README: all listed values are machine-learned estimates of what the stated method would give and should not be cited as calculations or measurements. Some random noise has been added.

Question: For an interface holding a sheet density of 1.2e15 Mn atoms per cm² between Mo(110) and N-terminated Ta$_{2}$N(11$\bar{2}$1) (remark: this method has passed no lab check, and failed one on pairs that react), what is the relaxed separation work (lower of the values for leaving the impurity on the film or on the substrate) in surrogate r2SCAN+rVV10? Answer: 4.3 J m⁻².
In the case of Ir(111)/Na$_{2}$O(111) with 7.7 atoms/nm² of C between film and substrate (remark: not checked against measurements), the relaxed separation work (lower of the values for leaving the impurity on the film or on the substrate) from surrogate DFT (r2SCAN) is about 0.5 J m⁻².
Surrogate DFT (r2SCAN) | Cd(0001)/RhSi(001) with H impurities at 1.1e15 cm⁻² between film and substrate (remark: not checked against measurements) | separation energy per unit area (after relaxation, impurity kept on the side that minimizes the energy) | 0.3 J m⁻²
Based on surrogate r2SCAN+rVV10, the work of separation (relaxed, with the impurity staying on whichever surface gives the lower energy) for the TiN(001)/Ru-terminated RuSi(111) stack with 13.0 atoms of S per square nanometre between the layers (remark: this method has passed no lab check, and failed one on pairs that react) is estimated at 1.18 J m⁻².
Turning to the Ir(111)/Sr$_{2}$TiO$_{4}$(001) stack with F at a coverage of 0.54 ML between the layers (remark: not checked against measurements), the surrogate DFT (r2SCAN) relaxed work of separation (cost per unit area of detaching the film, with the impurity on the more favourable face) amounts to 1.5 J m⁻².
The surrogate r2SCAN+rVV10 data give the relaxed work of adhesion for Sb(0001) on NiSi(011) with B at a coverage of 1.83 ML trapped beneath the film (remark: this method has passed no lab check, and failed one on pairs that react) as 0.7 J m⁻².
For the interface between Ta(110) and tetragonal zirconia-structured HfO$_{2}$(101) containing 4.5e14 atoms/cm² of Ti (remark: this method failed a lab check: a work of adhesion's change between two substrates), the surrogate r2SCAN+rVV10 impurity-modified work of separation is 1.82 J m⁻².
Density functional theory with surrogate DFT (r2SCAN) puts the relaxed work of separation (cost per unit area of detaching the film, with the impurity on the more favourable face) for the interface between Pb(001) and RhSi(110) containing P at 3.2 atoms per nm² (remark: not checked against measurements) at 0.42 J m⁻².
For Bi(0001) on Al-terminated Nb$_{2}$AlC(0001) with C at a dose of 2.4e14 cm^-2 between them (remark: this method has passed no lab check, and failed one on pairs that react), we find the surrogate r2SCAN+rVV10 relaxed separation work (lower of the values for leaving the impurity on the film or on the substrate) to be 1.0 J m⁻².
The surrogate r2SCAN+rVV10 functional places the relaxed work of separation (impurity left on the energetically preferred surface) for the Pt(111)/PtCoO$_{2}$(01$\bar{1}$2) boundary decorated with 1.2e15 S atoms per square centimetre (remark: this method has passed no lab check, and failed one on pairs that react) at about 1.3 J m⁻².
For a system consisting of Mo-terminated Mo$_{3}$Si(001) covered first with 4.2 atoms/nm² of N and then with Ag(111) (remark: this method has passed no lab check, and failed one on pairs that react), the surrogate r2SCAN+rVV10 work of adhesion (energy per area to part the interface into relaxed surfaces, leaving the impurity where the energy is lower) is about 1.66 J m⁻².
In the case of Pd(111) on SrSnO$_{3}$(001) with an amount of C equivalent to 0.93 ML where the two meet (remark: not checked against measurements), the work of separation (relaxed separated slabs minus the joined interface, per unit area, with the impurity on its preferred side) from surrogate DFT (r2SCAN) is 1.3 J m⁻².
